# Surrogate-model predictions for materials that may not exist (not first-principles results)

formula, method, remark, band offset VBM(first layer) − VBM(second layer) [eV]
GaAs–GaP heterointerface (substrate: Ge(110)), ML-HSE06 + SOC, this method failed a lab check, 0.33